These calculated values have been blurred a little, so none is exact

| crystal | case | functional | pairing energy ((Si_Hf-V_O)⁰ from Si_Hf⁰ + V_O⁰, positive means attraction) [eV] |
|---|---|---|---|
| monoclinic hafnium dioxide | Si-vacancy pair (Si_Hf–V_O) | approximate HSE06 | 0.98 |